amorphous B59Ta41 oxide was studied in ML-r²SCAN+rVV10 (remark: a learned potential made the glass), where its Young's modulus equals 62 GPa.